Compound, Functional, Remark, Barrier height for holes going from β-Al0.25In0.5Ga1.25O3 to β-In0.5Ga1.5O3 [eV]
"β-Al0.25In0.5Ga1.25O3–β-Ga1.5In0.5O3 heterointerface, strained to β-Al0.75In0.5Ga0.75O3 (−201)", an ML model of a dielectric-dependent hybrid + SOC, this method failed a lab check, 0.05